{"formula": "LuYbCO5", "sg": "P-6m2, hexagonal", "case": "at 300 K", "xc": "ML-r2SCAN", "median velocity of the phonons responsible for heat conduction [km s⁻¹]": 2.48}